At the ML-r2SCAN, quasi-harmonic to first order level, ScRe4BC2 (space group Pca21) shows an average linear CTE at 300 K (r2SCAN) of 5 ppm/°C.
According to ML-r2SCAN+rVV10, quasi-harmonic to first order, NiV4S8 (space group P63/mmc) has an average linear CTE at 300 K (r2SCAN) of 11 ppm/°C.
At the ML-r2SCAN, quasi-harmonic to first order level, LaCo2Al9 (space group I41/amd) shows an average linear CTE at 300 K (r2SCAN) of 12 ppm/°C.
According to ML-DFT (r2SCAN), Ti3MgC2 (space group P63/mmc) has a direction-averaged coefficient of linear thermal expansion (CLTE) at 300 K of 7 ppm/°C.
At the ML-r2SCAN, quasi-harmonic to first order level, SrLaCuO2(BO3) (space group P4bm) shows an average linear CTE at 300 K (r2SCAN) of 12 ppm/°C.
According to ML-r2SCAN, quasi-harmonic to first order, Er5Sb3 (space group P63/mcm) has an average linear CTE at 300 K (r2SCAN) of 12 ppm/°C.
According to ML-DFT (r2SCAN), V4TePb6O19 (space group Fmmm) has a direction-averaged coefficient of linear thermal expansion (CLTE) at 300 K of 10 ppm/°C.
At the ML-DFT (r2SCAN) level, Nb5Ga3 (space group I4/mcm) shows a direction-averaged coefficient of linear thermal expansion (CLTE) at 300 K of 8 ppm/°C.
According to ML-DFT (r2SCAN), MgV2Te2O12 (space group Amm2) has a direction-averaged coefficient of linear thermal expansion (CLTE) at 300 K of 5 ppm/°C.
According to ML-r2SCAN, quasi-harmonic to first order, Zn2AsTe (space group P-6m2) has an average linear CTE at 300 K (r2SCAN) of 15 ppm/°C.
According to ML-DFT (r2SCAN), NbPd9In2 (space group P4/mmm) has a direction-averaged coefficient of linear thermal expansion (CLTE) at 300 K of 12 ppm/°C.
At the ML-r2SCAN, quasi-harmonic to first order level, La3AlGe2 (space group Pnma) shows an average linear CTE at 300 K (r2SCAN) of 11 ppm/°C.